Estimates, from a fitted model

Columns: ML-estimated bandgap [eV]; ML-estimated Debye temperature Θ_D [K]; ML-estimated dielectric constant; ML-estimated high-frequency dielectric constant
K₂CoSb₅ 0.54 170 16.7 12.8
CaRh0.4Pt0.6O3 0.9 410 13.5 6.9
vacancy-ordered double perovskite potassium hexabromopalladate(IV) 1.6 140 8.4 4.87
Sr₃ScCoO₆ 2.3 440 12.8 4.19
In₀.₅Cu₀.₇₈Ga₀.₅Se₂ 1.3 240 11.2 7.7
KFeMo₁.₈W₀.₂O₈ 2.2 290 9.6 3.75
Ir₀.₉₈₉Pt₀.₀₀₉Os₀.₀₁Sb₀.₉₉₃S₀.₉₉₃ 1.3 340 19.7 14.0
PbS0.7Cr0.3O4 3.1 250 26.2 3.95
Cu₂Zn₀.₆Cd₀.₄SnS₄ (I4̄, No. 82) 1.4 290 10.8 7.4
Cs₂TeBr₄I₁.₂F₀.₈ 1.9 120 9.2 4.49
Li0.79Ga0.5Zn0.21Ge1.5N3 3.6 620 9.4 4.63
La₂SnO₅ 4.3 380 17.3 3.94
Cu₀.₉₉Fe₀.₀₁O (C2/c, No. 15) 1.6 340 12.0 7.6
Cs0.8K0.2SnI3 1.3 120 25.2 6.3
K0.02Zn0.98O 3.2 420 8.3 3.69
Na₂Hg(GeO₃)₂ 3.2 300 8.4 3.02
KTiNO5 3.2 410 14.4 3.26
Ni₃Se₄O₁₀F₂ 3.9 370 7.2 3.55
Ba₂As₀.₇Sb₁.₃S₅ 1.8 210 18.6 6.2
TiVAgO₅ 2.2 380 19.8 5.2
PbZr₀.₃₁Ti₀.₆₉O₃ (P4mm, No. 99) 3.7 300 237 5.8
Ag₃NbTe₃S 1.5 150 7.3 6.7
Na₃LaAs₂ (P3̄m1, No. 164) 1.1 290 19.8 8.9
Sb₄Te₃S₃ 0.74 180 143 23.9